* scheelite-type ZrGeO<sub>4</sub> (001)/orthorhombic Bi<sub>2</sub>SiO<sub>5</sub> (100) heterojunction: ML-r2SCAN+rVV10 with HSE06 band edges valence offset (film less substrate) -0.74 eV
* Y<sub>5</sub>CdTe<sub>4</sub> (space group I4/m), migration of the tellurium vacancy, path: the easiest: ML-r2SCAN+rVV10 on a learned potential's paths migration barrier 2.00 eV
* KZnF<sub>3</sub> (space group Pm-3m), calculated at 300 K: ML-DFT-r2SCAN isotopically pure lattice thermal conductivity 3.17 W/(m K)
* InGaAs<sub>2</sub>/Sm<sub>0.9</sub>Zn<sub>0.1</sub>O<sub>1.45</sub> interface: ML-r2SCAN with hybrid band edges (remark: a learned potential made the glass; this method failed a lab check; 4f levels left out) electron barrier 2.29 eV
* amorphous SiO2/HfO2 with an oxide layer of 50% La and 50% Ta: ML-DFT-r2SCAN (remark: a learned potential made the glass; this method failed a lab check; the HfO2 is largely crystalline) threshold shift -0.363 V
* amorphous Si-Se-Te (33 at.% Se and 19 at.% Te, balance Si): ML-r2SCAN with HSE06's shift (remark: a learned potential made the glass; this method failed a lab check) estimated Tauc gap 1.67 eV
* monolayer BiOCl on Cu(100): ML-r2SCAN+rVV10 with HSE06 band edges (remark: this method failed a lab check) electron barrier -0.37 eV
* ZnTe (110)–Fe<sub>5</sub>Si<sub>3</sub> interface: ML-DFT-r2SCAN interface energy 2.09 J/m²
* Mo(110) on WSi2(001) (molybdenum disilicide structure): ML-r2SCAN+rVV10 (remark: this method failed a lab check) work of separation 4.73 J/m²
* Ca<sub>3</sub>Pd<sub>2</sub>Ag<sub>7</sub> (space group R-3m): ML-DFT-r2SCAN bulk modulus 75 GPa
* SnO<sub>2</sub> (100)–In (101) interface: ML-r2SCAN+rVV10 with HSE06 band edges electron barrier -0.67 eV
* AgPtO2 (space group P2/m), I on O's site: ML-r2SCAN with HSE06 band edges (remark: further charges may be stable) transition level above valence band (+1/0) 1.57 eV
* Nd<sub>3</sub>Sb<sub>5</sub>O<sub>12</sub>(1 1 0) slab (space group I-43m): ML-DFT-r2SCAN (remark: 4f levels left out) ionization potential 5.22 eV
* Rh(001) on VC(110) (rock salt structure): ML-r2SCAN+rVV10 (remark: this method failed a lab check) work of separation 5.34 J/m²
* bilayer ZrSiTe4: ML-r2SCAN+rVV10 (remark: this method failed a lab check) work of separation 0.338 J/m²
* SrZn<sub>3</sub>Al<sub>2</sub>(0 6 1) slab (space group Cmmm): ML-RPBE adsorption energy of OH by RPBE -1.18 eV
* CsMnO<sub>2</sub> (space group I4<sub>1</sub>/amd), calculated at 300 K: ML-r2SCAN+rVV10 isotopically pure lattice thermal conductivity 4.5 W/(m K)
* SrCd<sub>2</sub>S<sub>3</sub> (space group Cc): ML-DFT-HSE06 electronic permittivity 4.60
* (La,V)O<sub>x</sub>-inserted amorphous SiO<sub>2</sub>/HfO<sub>2</sub> at a cation dose of 3.6×10¹⁴ cm⁻² (50% La, 50% V): ML-DFT-r2SCAN (remark: a learned potential made the glass; this method failed a lab check; the HfO2 is largely crystalline) threshold shift -0.386 V
* Li<sub>2</sub>CuBr<sub>3</sub> (space group P3m1): ML-r2SCAN+rVV10 mean electron mass 0.37 electron masses
* SrCu<sub>4</sub>Cd<sub>2</sub> (space group I4/mmm): ML-DFT-r2SCAN resistivity at 300 K 12.5 μΩ cm
* Cmc21 Ge2ON2(110) on P21/c TaON(100): ML-r2SCAN+rVV10 with HSE06 band edges valence offset (film less substrate) -0.65 eV
* SiSn<sub>2</sub>Se<sub>2</sub>I<sub>4</sub> (space group P3m1): ML-r2SCAN+U+rVV10 and HSE06 electronic permittivity 6.54
* C<sub>4</sub>H<sub>8</sub>BrN<sub>3</sub>O (space group P2<sub>1</sub>/c): ML-r2SCAN+rVV10 hole mass 6.8 m_e